Estimates from a network trained on simulations for real and hypothetical materials.

[ML-r²SCAN+rVV10] cubic potassium oxide (111)/cubic Li2AgSb(110) junction (remark: this method failed a lab check): work of interfacial separation = 0.37 J m⁻²